- tetragonal tin (#141), Se at infinite dilution: ML-r²SCAN ΔH_sol (elemental solute reference) -0.20 eV